Machine-learning estimates, not calculations

formula & space group & system & functional & remark & result \\
\hline
w-aluminium nitride & - & Na-O pair (NaAl–ON) & ML-predicted HSE06 & shallow levels aren't counted & transition level above valence band (+1/0) 0.65 eV \\
zircon-type ZrSiO$_4$ & I4$_1$/amd, No. 141 & Bi$_{i}$ migration, q=+3 & ML-estimated HSE06 & - & migration barrier 1 eV \\